Surrogate-model predictions

| Formula | Functional | Remark | Result |
|---|---|---|---|
| cubic TaN(100)/Sr(0001) interface | ML-predicted r2SCAN+rVV10 | - | work of separation (WoS) 1.24 J/m² |
| rhombohedral LaAlO3(10-14)/BeSe(110) interface | ML-predicted r2SCAN+rVV10 | - | work of separation (WoS) 1.88 J/m² |
| Ni2Ge(100)/Au(110) interface | ML-predicted r2SCAN+rVV10 | - | work of separation (WoS) 2.32 J/m² |
| AuZn(100)/Mo2GaC(0001) interface | ML-predicted r2SCAN+rVV10 | - | work of separation (WoS) 3.87 J/m² |
| Au(111)/ZnTiO3(0001) | ML-predicted r2SCAN+rVV10 | this method failed a lab check: a work of adhesion's change between two substrates | interfacial cleavage energy 0.91 J/m² |
| Ir(100)/MgGeN2(010) interface | ML-predicted r2SCAN+rVV10 | this method failed a lab check: work of separation | work of separation (WoS) 3.06 J/m² |
| BeSiN2(010)/Ca2Si(100) interface | ML-predicted r2SCAN+rVV10 | - | work of separation (WoS) 1.75 J/m² |
| Nb3Pt(100)/NaHF2(01-12) interface | ML-predicted r2SCAN+rVV10 | this method failed a lab check: work of separation | work of separation (WoS) 1.03 J/m² |
| In(101)/RbNdO2(10-14) interface | ML-predicted r2SCAN+rVV10 | this method failed a lab check: work of separation | work of separation (WoS) 0.57 J/m² |
| Be(0001)/LaAlO3(11−20) | ML-predicted r2SCAN+rVV10 | this method failed a lab check: a work of adhesion's change between two substrates | interfacial cleavage energy 1.26 J/m² |
| Er(0001)/TiSi2(010) [Cmcm] interface | ML-predicted r2SCAN+rVV10 | - | work of separation (WoS) 3.68 J/m² |
| CuAu(101) on NaF(110) (rock salt structure) | ML-predicted r2SCAN+rVV10 | this method failed a lab check: a work of adhesion's change between two substrates | interfacial cleavage energy 0.6 J/m² |
| P63/mmc Cd(0001) on Pnma TiSi(110) | ML-predicted r2SCAN+rVV10 | - | work of separation (WoS) 1.45 J/m² |
| PtSi(011)/BaNbO3(110) interface | ML-predicted r2SCAN+rVV10 | - | work of separation (WoS) 1.58 J/m² |
| P63/mmc Zr(10-10) on C2/m Nb2Se(001) | ML-predicted r2SCAN+rVV10 | - | work of separation (WoS) 2.41 J/m² |
| Sc3InN(111)/Mg2Sn(111) interface | ML-predicted r2SCAN+rVV10 | this method failed a lab check: work of separation | work of separation (WoS) 1.33 J/m² |
| SrSn(010)/LaRh(001) interface | ML-predicted r2SCAN+rVV10 | - | work of separation (WoS) 1.1 J/m² |
| AlO2H(100)/InP(100) interface | ML-predicted r2SCAN+rVV10 | - | work of separation (WoS) 0.53 J/m² |
| V(110)/CdGeAs2(101) interface | ML-predicted r2SCAN+rVV10 | this method failed a lab check: work of separation | work of separation (WoS) 2.78 J/m² |
| ScB12(111)/CaI2(0001) interface | ML-predicted r2SCAN+rVV10 | this method failed a lab check: work of separation | work of separation (WoS) 0.3 J/m² |
| VNi3(112)/TlF(001) interface | ML-predicted r2SCAN+rVV10 | this method failed a lab check: work of separation | work of separation (WoS) 1.14 J/m² |
| Li2CeN2(0001)/ZnO(10-10) interface | ML-predicted r2SCAN+rVV10 | - | work of separation (WoS) 1.33 J/m² |
| BaHCl(001)/PbF2(111) interface | ML-predicted r2SCAN+rVV10 | - | work of separation (WoS) 0.35 J/m² |
| P4/mbm Mo3B2(100) on P63/mmc V2AlC(0001) | ML-predicted r2SCAN+rVV10 | - | work of separation (WoS) 5.41 J/m² |
| SrMg(100)/InBr(010) interface | ML-predicted r2SCAN+rVV10 | this method failed a lab check: work of separation | work of separation (WoS) 1.11 J/m² |
| P4/nmm BiOCl(001) on Pnma GdGaO3(001) | ML-predicted r2SCAN+rVV10 | - | work of separation (WoS) 0.56 J/m² |
| Al(111)/W2C(111) | ML-predicted r2SCAN+rVV10 | this method has passed no lab check, and failed one on pairs that react | interfacial cleavage energy 3.24 J/m² |
| Cu2HgSiSe4(010)/Cs2HgO2(101) interface | ML-predicted r2SCAN+rVV10 | - | work of separation (WoS) 0.25 J/m² |
| Fm-3m Pb(100) on Cmc21 K2Se3(010) | ML-predicted r2SCAN+rVV10 | this method failed a lab check: work of separation | work of separation (WoS) 0.47 J/m² |
| Nb5Te4(110)/RuAl(111) interface | ML-predicted r2SCAN+rVV10 | - | work of separation (WoS) 2.58 J/m² |
| Pd3S(110)/ZnSnF6(01-12) interface | ML-predicted r2SCAN+rVV10 | this method failed a lab check: work of separation | work of separation (WoS) 0.48 J/m² |
| AuSn(10-10)/NaInS2(10-14) interface | ML-predicted r2SCAN+rVV10 | this method failed a lab check: work of separation | work of separation (WoS) 0.48 J/m² |